Estimates for ideal, clean interfaces

Fm-3m Ir(111) on Pm-3m PdCu3(100)
functional: ML-estimated r²SCAN+rVV10
work of separation: 4.13 J/m²

Nd(0001) deposited on YH₂(111)
functional: ML-estimated r²SCAN+rVV10
work of separation: 1.73 J/m²